Values estimated by a neural network (not calculations).

Formula, Symmetry, Case, Method, Remark, Result
AgNaO6Ta2, C2/m, -, ML-r²SCAN, without LO-TO splitting, top zone-centre optical mode 889 1/cm
Br4Ge, P-43m, -, ML-r²SCAN and r²SCAN+rVV10, -, electronic dielectric constant 3.15
(102) Nd2NiO6Ti surface, P2_1/c, -, ML-r²SCAN, 4f levels left out, ionisation energy 5.48 eV
Si0.40625Ge0.59375/Si0.5Ge0.5 interface on a (001) Si substrate, -, -, ML-HSE06+SOC, this method failed a lab check, valence band offset (Si0.40625Ge0.59375 relative to Si0.5Ge0.5) 0.11 eV
BiMgO5V, P2_1/c, "Zn-on-Mg substitution, in the growth environment that most promotes this defect", ML-r²SCAN with HSE06 band edges, further charges may be stable, defect formation energy at mid-gap 0.22 eV
Al3Ba6Bi3Cr2Se18, Pnma, -, ML-r²SCAN, -, shear modulus of elasticity 19.7 GPa
Ba4PbSe5, I4, Ba vacancy, ML-HSE, further charges may be stable, (0/1−) acceptor level above the valence band 0.56 eV
Ag2CdGeS4, Pmn2_1, -, ML-r²SCAN, -, "directionally averaged lattice thermal conductivity κ_l at 300 K for a monoisotopic composition (Peierls–Boltzmann equation, r2SCAN) 0.75 W m⁻¹ K⁻¹"
Nb5Te4 on top of InAs(110), -, -, ML-r²SCAN with HSE06 band edges, this method failed a lab check, n-type SBH -0.36 eV
(001) BiFr2LiO3 surface, Pnma, -, ML-r²SCAN, -, surface energy σ 0.16 J/m²
amorphous Ti40Si40Nb20 oxide, -, -, ML-r²SCAN, a learned potential made the glass, DC dielectric constant 11.7
(021) Ca2N2NpSb surface, C2/c, -, ML-r²SCAN, -, ionisation energy 3.02 eV